Calculated results with some random noise added

At the approximate HSE06 hybrid DFT level, the Y$_{Hf}$–Ti$_{Hf}$ center in m-HfO$_2$ shows a transition level below conduction band (0/-1) of 5.01 eV.